Approximate values: calculated results with some random noise added.

If you need the three-dimensional migration energy for As migration by the vacancy mechanism in BN (F-43m, zinc-blende, on N's site, paired with a vacancy of N, charge +1), approximate r²SCAN gives 7.08 eV.
The E_bind (positive if bound) for (V_W–V_W)^{0} from V_W^{0} + V_W^{0} that approximate HSE assigns to a vacancy of W next to a vacancy of W in 2H-WS2 (P63/mmc) is 2.76 eV.
The table lists the approximate r²SCAN (Ansatz, on VASP's structure) ΔSBH for electrons for C substituting for Ge in plane 2 (site 5, 3 Ge and 1 Si neighbors) at the a-Ti0.50(Si,Ge)0.50/Si0.5Ge0.5 interface, wide sample 9 as 0.13 eV.
What does approximate r²SCAN give for the work per unit area to separate the interface without relaxation of crystalline W3Pt on amorphous ZrO2 with 7 O/nm² between them (remark: a learned potential made the glass)? about 2.21 J m-2.
Density functional theory with approximate HSE puts the charge-state transition level (−3/−1) referenced to the VBM for Ca on Zr's site next to Sc on Zr's site in monoclinic ZrO2 (P21/c) (remark: the host may rearrange around Ca_Zr–Sc_Zr(-1)) at 1.24 eV.
[approximate r²SCAN] The intergranular segregation free energy for Ni with Cr in solid solution (650 K) is about -0.40 eV.
For a defect pair of a fluorine-on-oxygen substitution and a lanthanum-on-aluminum substitution in α-Al2O3, approximate HSE gives the E_bind (positive if bound) for neutral pair from neutral constituents as 1.1 eV.
The approximate HSE number for the metastable charge-state transition level (0/+1) under the CBM of Ge on Zr's site next to Ta on Zr's site in monoclinic ZrO2 (P21/c) is about 1.38 eV.
The approximate r²SCAN data give the E(impurity at interface) − E(impurity in bulk Si) for GaP on Si(001) with Pb incorporated on Si sites at the interface (impurity sheet density 0.84×10¹⁴ cm⁻²) as about -0.1 eV.
The short answer is that the approximate r²SCAN E(impurity at interface) − E(impurity in bulk Si) for interstitial O at the Si0.75Ge0.25/Si(110) interface (impurity sheet density 0.6×10¹⁴ cm⁻²) (remark: the alloy is an ordered stand-in) is about -0.06 eV.
Approximate r²SCAN ΔE_seg (Si0.25Ge0.75 bulk → interface) for Ga in place of Ge or Si at the interface of Ge on Si0.25Ge0.75(001) (1.59×10¹⁴ per cm²) (remark: the alloy is an ordered stand-in): about -0.02 eV.
For a defect pair of a substitutional carbon atom and a substitutional tin atom in Ge, approximate HSE gives the E_bind (positive if bound) for EF at midgap as 0.70 eV.
At the approximate HSE06 (VASP, unrelaxed) level, the ΔSBH for electrons for P for Si in plane 2 (site 2, with 1 Ti and 4 Si as neighbours) at a contact of amorphous Ti0.50Si0.50 on Si, sample 26 is about -0.18 eV.
Estimated lowest calculated energy vs. the NN pair (charge 0, separation 3.61 Å) for Mg on Zr's site next to a vacancy of O in monoclinic ZrO2 (P21/c) (approximate r²SCAN): 0.80 eV.
Checked the approximate HSE06 (VASP, unrelaxed, cutoff ev: 420, datasets: semicore, k points: 2) ΔSBH for electrons for substitutional P at the Ge site with 5 Ti and 2 Si neighbours (site 6) in the amorphous layer of the a-Ti0.50(Si,Ge)0.50/Si0.5Ge0.5 contact (sample 6) and got about -0.1 eV.
